Machine-learning estimates, not calculations

{"compound": "θ-Al2O3", "space_group": "C2/m", "system": "Sc on Al's site next to Si on Al's site", "method": "estimated hybrid DFT (HSE06)", "remark": "shallow levels aren't counted", "trap level E_t − E_v (−1/+1) [eV]": 5.91}
{"compound": "HfZrO4 (HZO)", "space_group": "Pc, no. 7", "system": "P_Hf–In_Zr pair, ordered arrangement of the alloy atoms", "method": "ML-predicted hybrid DFT (HSE06)", "remark": "shallow levels aren't counted", "trap level E_t − E_v (−5/−4) [eV]": 5.58}
{"compound": "h-BN", "space_group": "P63/mmc", "system": "Si on B's site next to interstitial Cr", "method": "estimated hybrid DFT (HSE06)", "remark": "shallow levels aren't counted", "trap level E_t − E_v (−1/0) [eV]": 4.85}
{"compound": "beta-gallium(III) oxide", "system": "Ni_i–Ti_Ga pair", "method": "ML-predicted hybrid DFT (HSE06)", "remark": "shallow levels aren't counted", "trap level E_t − E_v (0/+1) [eV]": 3.5}
{"compound": "wurtzite aluminum nitride", "space_group": "P63mc, no. 186", "system": "Sc_Al–As_N pair", "method": "ML-hybrid DFT (HSE06)", "remark": "shallow levels aren't counted", "trap level E_t − E_v (+1/+2) [eV]": 0.85}
{"compound": "wurtzite zinc(II) oxide", "system": "vanadium interstitial complexed with a Sc-for-Zn substitution", "method": "ML-hybrid DFT (HSE06)", "remark": "shallow levels aren't counted", "trap level E_t − E_v (+3/+4) [eV]": 0.72}
{"compound": "ceria (CeO2)", "system": "Ag on Ce's site next to Al on Ce's site", "method": "surrogate hybrid DFT (HSE06)", "remark": "shallow levels aren't counted", "trap level E_t − E_v (−3/−2) [eV]": 1.71}
{"compound": "4H-silicon carbide", "system": "Sn_C–Na_C pair", "method": "ML-estimated hybrid DFT (HSE06)", "remark": "shallow levels aren't counted", "trap level E_t − E_v (−1/0) [eV]": 1.64}
{"compound": "Si2N2O (disilicon dinitride oxide)", "space_group": "Cmc21, no. 36", "system": "Li_i–N_O pair", "method": "estimated hybrid DFT (HSE06)", "remark": "shallow levels aren't counted", "trap level E_t − E_v (−2/0) [eV]": 5.93}
{"compound": "β-silicon nitride", "system": "Vac_Si–Ba_Si pair", "method": "ML-predicted hybrid DFT (HSE06)", "remark": "shallow levels aren't counted", "trap level E_t − E_v (−1/0) [eV]": 1.58}
{"compound": "wurtzite gallium(III) nitride", "space_group": "P63mc, no. 186", "system": "Be_i–Be_i pair", "method": "estimated hybrid DFT (HSE06)", "remark": "shallow levels aren't counted", "trap level E_t − E_v (+1/+2) [eV]": 3.04}
{"compound": "monoclinic HfO2", "space_group": "P21/c", "system": "Na on Hf's site next to interstitial Li", "method": "ML-hybrid DFT (HSE06)", "remark": "shallow levels aren't counted", "trap level E_t − E_v (+1/+2) [eV]": 0.31}
{"compound": "InGaZnO4 (IGZO)", "space_group": "P2/m, no. 10", "system": "Ge_In–Fe_Zn pair, ordered arrangement of the alloy atoms", "method": "ML-predicted hybrid DFT (HSE06)", "remark": "shallow levels aren't counted", "trap level E_t − E_v (+1/+2) [eV]": 1.84}
{"compound": "alpha-quartz silicon dioxide", "space_group": "P3221, no. 154", "system": "C_i–C_O pair", "method": "surrogate hybrid DFT (HSE06)", "remark": "shallow levels aren't counted", "trap level E_t − E_v (−1/0) [eV]": 5.88}
{"compound": "2H-MoS2", "space_group": "P63/mmc", "system": "Cl on S's site next to Sb on Mo's site", "method": "ML-estimated hybrid DFT (HSE06)", "remark": "shallow levels aren't counted", "trap level E_t − E_v (−1/0) [eV]": 1.35}
{"compound": "C", "space_group": "Fd-3m", "system": "Al on C's site next to Br on C's site", "method": "surrogate hybrid DFT (HSE06)", "remark": "shallow levels aren't counted", "trap level E_t − E_v (−1/0) [eV]": 4.54}
{"compound": "diamond-cubic germanium", "space_group": "Fd-3m, no. 227", "system": "Pd_Ge–As_Ge pair", "method": "ML-estimated hybrid DFT (HSE06)", "remark": "shallow levels aren't counted", "trap level E_t − E_v (0/+1) [eV]": 0.19}
{"compound": "A-type lanthana", "system": "Sn_La–As_O pair", "method": "estimated hybrid DFT (HSE06)", "remark": "shallow levels aren't counted", "trap level E_t − E_v (−4/−2) [eV]": 5}
{"compound": "hexagonal germania", "system": "Vac_O–Se_O pair", "method": "ML-estimated hybrid DFT (HSE06)", "remark": "shallow levels aren't counted", "trap level E_t − E_v (+2/+3) [eV]": 0.34}
{"compound": "bixbyite yttria", "system": "Mn_i–Al_Y pair", "method": "ML-estimated hybrid DFT (HSE06)", "remark": "shallow levels aren't counted", "trap level E_t − E_v (+2/+3) [eV]": 1.85}
{"compound": "Cu2O", "space_group": "Pn-3m", "system": "Na on Cu's site next to interstitial H", "method": "estimated hybrid DFT (HSE06)", "remark": "shallow levels aren't counted", "trap level E_t − E_v (0/+1) [eV]": 0.94}
{"compound": "anatase titania", "space_group": "I41/amd, no. 141", "system": "Li_i–Mn_Ti pair", "method": "surrogate hybrid DFT (HSE06)", "remark": "shallow levels aren't counted", "trap level E_t − E_v (+2/+3) [eV]": 0.78}
{"compound": "m-zirconium dioxide", "system": "Zr_O–Sr_Zr pair", "method": "ML-estimated hybrid DFT (HSE06)", "remark": "shallow levels aren't counted", "trap level E_t − E_v (−1/0) [eV]": 4.01}
{"compound": "HfSiO4", "space_group": "I41/amd", "system": "Zn on Si's site next to interstitial H", "method": "surrogate hybrid DFT (HSE06)", "remark": "shallow levels aren't counted", "trap level E_t − E_v (−1/0) [eV]": 1.3}